Values estimated by a neural network (not simulated directly)

According to ML-DFT (r2SCAN), Mo3 O12 Y2 in P4̄2₁m, No. 113 has a conduction-band Fröhlich electron–phonon coupling constant of 4.1.